Rough figures, taken from calculations and perturbed at random

compound	space group	case	functional	remark	result
monoclinic HfO$_2$	P2$_1$/c	W$_{\mathrm{Hf}}$–C$_{\mathrm{O}}$ pair	approximate HSE06 hybrid DFT	C_O–W_Hf can rearrange into a lower defect	pair binding energy (neutral pair from neutral constituents, isolated defects minus complex) 3.5 eV
cubic Y$_2$O$_3$	Ia$\bar{3}$	Zr$_{\mathrm{Y}}$–Hf$_{\mathrm{Y}}$ pair	approximate HSE06 hybrid DFT	-	pair binding energy (Hf$_{\mathrm{Y}}^{1+}$ + Zr$_{\mathrm{Y}}^{1+}$ → (Hf$_{\mathrm{Y}}$–Zr$_{\mathrm{Y}}$)$^{2+}$, isolated defects minus complex) -0.51 eV
molybdenite (MoS$_2$)	P6$_3$/mmc	H$_{\mathrm{i}}$–Se$_{\mathrm{S}}$ pair	approximate HSE06 hybrid DFT	-	pair binding energy (E$_F$ at the VBM, isolated defects minus complex) 0.12 eV
diamond cubic Si	Fd-3m	S on Si's site next to Sn on Si's site	approximate HSE06 hybrid DFT	-	pair binding energy (S$_{\mathrm{Si}}^{2+}$ + Sn$_{\mathrm{Si}}^{0}$ → (S$_{\mathrm{Si}}$–Sn$_{\mathrm{Si}}$)$^{2+}$, isolated defects minus complex) 0.38 eV
4H-SiC	P63mc	Al on Si's site next to P on Si's site	approximate HSE06 hybrid DFT	-	pair binding energy (neutral pair from neutral constituents, isolated defects minus complex) 3.29 eV
rutile GeO$_2$	P4$_2$/mnm	Si$_{\mathrm{Ge}}$–As$_{\mathrm{Ge}}$ pair	approximate HSE06 hybrid DFT	-	pair binding energy (E$_F$ at midgap, isolated defects minus complex) -0.22 eV
A-type La$_2$O$_3$	-	V$_{\mathrm{O}}$–V$_{\mathrm{O}}$ pair	approximate HSE06 hybrid DFT	v_O–v_O(+4) may not be converged	pair binding energy (V$_{\mathrm{O}}^{2+}$ + V$_{\mathrm{O}}^{2+}$ → (V$_{\mathrm{O}}$–V$_{\mathrm{O}}$)$^{4+}$, isolated defects minus complex) -0.68 eV
B1 MgO	-	V$_{\mathrm{Mg}}$–Ga$_{\mathrm{Mg}}$ pair	approximate HSE06 hybrid DFT	-	pair binding energy (Ga$_{\mathrm{Mg}}^{1+}$ + V$_{\mathrm{Mg}}^{1-}$ → (Ga$_{\mathrm{Mg}}$–V$_{\mathrm{Mg}}$)$^{0}$, isolated defects minus complex) 0.84 eV
wurtzite GaN	P6$_3$mc	F$_{\mathrm{i}}$–Si$_{\mathrm{Ga}}$ pair	approximate HSE06 hybrid DFT	F_i can rearrange into a lower defect	pair binding energy (neutral pair from neutral constituents, isolated defects minus complex) 3.15 eV
2H-WSe$_2$	P6$_3$/mmc	Re$_{\mathrm{W}}$–N$_{\mathrm{Se}}$ pair	approximate HSE06 hybrid DFT	the donor level of Re_W is probably too deep	pair binding energy (N$_{\mathrm{Se}}^{1-}$ + Re$_{\mathrm{W}}^{1+}$ → (N$_{\mathrm{Se}}$–Re$_{\mathrm{W}}$)$^{0}$, isolated defects minus complex) 0.27 eV
h-BN	P63/mmc	C on N's site next to Mg on B's site	approximate HSE06 hybrid DFT	-	pair binding energy (neutral pair from neutral constituents, isolated defects minus complex) 0.97 eV
rhombohedral LaAlO$_3$	R$\bar{3}$c	H$_{\mathrm{i}}$–Sr$_{\mathrm{La}}$ pair	approximate HSE06 hybrid DFT	-	pair binding energy (E$_F$ at the CBM, isolated defects minus complex) -0.07 eV